Task: estimate the ML-r²SCAN result for a (02-1) slab of Sr6HfTh4ZrP12 (P-1).
Answer: surface energy γ 0.7 J m⁻²

Q: What does ML-r²SCAN give for the amorphous HfO2–crystalline MoTa interface, with 7 O/nm² at the interface (remark: a learned potential made the glass)?
A: The unrelaxed Wad is 2.7 J m⁻².

Q: What does ML-DD-RSH-CAM give for an aluminum substitutional on germanium in Ge5Si11 (P1) (remark: further charges may be stable)?
A: The (−1/0) defect level above the top of the valence band is 0.0 eV.

Q: What does an ML model of a dielectric-dependent hybrid with spin–orbit coupling give for the KNbO3/Ba0.5Pb0.5TiO3 heterojunction (substrate: BaHf0.25Ti0.75O3(001)) (remark: this method failed a lab check)?
A: The valence band lineup (first layer measured from the second layer) is -0.6 eV.

Task: estimate the ML-r2SCAN with HSE06 band edges result for TiRh3 on 3C-SiC(110) (remark: this method failed a lab check).
Answer: φBn 0.7 eV

Task: estimate the ML-r²SCAN result for HgCuO2 (P42/mmc).
Answer: high-frequency dielectric constant 6.6

Q: What does ML-r²SCAN give for Pr2PtPd2 (P4/mbm)?
A: The modulus of rigidity is 27 GPa.

Task: estimate the ML-PBEsol result for the (010) surface of Cs3InCuAu3 (Pc).
Answer: WF 2.1 eV

Q: What does ML-r²SCAN give for Ti5MoN13 (Pc)?
A: The heat of formation is -0.9 eV atom⁻¹.

Task: estimate the ML-r2SCAN+rVV10 result for Ba(110) on C-ended W2C(110) (ζ-Fe2N structure) (remark: this method failed a lab check).
Answer: work of separation W_sep 2.1 J m⁻²

Q: What does ML-r²SCAN give for ScIn3 on 4H-SiC(000-1)?
A: The interface energy per unit area is 1.3 J m⁻².

Q: What does ML-r2SCAN+D3 give for amorphous As-Ga-Si (43 at.% Ga and 5 at.% Si, balance As) (remark: a learned potential made the glass)?
A: The predicted energy gap excluding band tails is 1.7 eV.

Q: What does ML-r²SCAN give for the amorphous HfO2–MoTc interface (remark: a learned potential made the glass)?
A: The unrelaxed Wad is 2.7 J m⁻².

Task: estimate the ML-r²SCAN result for a (010) slab of Hf4C3O (Cmmm).
Answer: adsorption energy of H2O calculated with the r²SCAN functional -0.8 eV

Q: What does ML-r2SCAN+rVV10 give for a Ni(111) coating on Ti-ended Ti3SiC2(0001) (remark: this method failed a lab check)?
A: The work of separation W_sep is 5.3 J m⁻².

Task: estimate the ML-r2SCAN with hybrid band edges result for amorphous Ta1O1.52N0.65 on GaN (remark: a learned potential made the glass; this method failed a lab check).
Answer: electron injection barrier 0.6 eV